Estimated by a model fitted to DFT

| Formula | Space group | Case | Method | Result |
|---|---|---|---|---|
| 3C-SiC | - | N on Si's site next to Pd on Si's site | ML-predicted HSE06 | binding energy, neutral complex from neutral partners 2.03 eV |
| monoclinic HfO2 | P21/c | P-on-O substitution as a nearest neighbour of N on the O sublattice | ML-predicted HSE06 | equilibrium binding energy at mid-gap 0.83 eV |
| SiO2 | P3221 | vanadium migration by the interstitial mechanism, α-quartz, charge 0 | ML-DFT (r2SCAN) | migration barrier 0.88 eV |
| wurtzite GaN | P63mc | Y at a Ga site paired with an extra, interstitial Cu atom | ML-estimated HSE06 | binding energy when E_F lies at the conduction band's bottom 0.43 eV |
| c-Si | - | Be-on-Si substitution as a nearest neighbour of the Ge_Si substitutional defect | ML-predicted HSE06 | charge-neutral pair binding energy -0.01 eV |